Machine-learning estimates, not calculations

formula  space group  case  method  kinetic barrier to long-range diffusion [eV]
ZrO2  P42/nmc  migration of interstitial tin, tetragonal, charge 0  ML-HSE06  1.19